Estimates, from a fitted model

# ML-estimated bandgap [electronvolts]; ML-estimated low-frequency dielectric constant
AlCl2.97Br0.03 = 6.8 5.2
FeN2C2O2 = 3.4 6.3
Al0.78B0.22N = 5.9 9.7
Na0.9Ag0.1F = 6.5 5.7
K7Lu7S18Se11P6 = 2.7 10.2
VLaCa2N4 = 2.3 19.4
NiS4Ge2 = 1.2 12.2
RuK2Br6 = 1.6 8.2
Gd2S2.85Se0.15 = 2.6 19.4
CdSe0.85S0.15 = 1.8 9.8
MgSrO3 = 4.7 11.4
As0.92Se0.08 = 1.0 22.3
KLaZn3MgAs4 = 0.72 20.1
CoCl1.94Br0.06 = 3.9 5.2
MgZr0.09Ti0.91O3 (space group R-3) = 4.0 21.4
Sr0.01Ba0.99GeS3 = 3.0 10.5
Cs2PdBr5.92I0.08 = 1.6 7.0
Cu0.1Zn0.9Bi2O6 = 1.7 17.1
Au4P4Ni = 0.70 17.1
YBa2BS5 = 3.0 13.5
MgCuSe2 = 1.2 10.8
Cs2Ge3Sb2S10 = 2.5 15.1
Cd0.92Be0.08Te = 1.7 10.4
BiRhZr = 1.1 24.1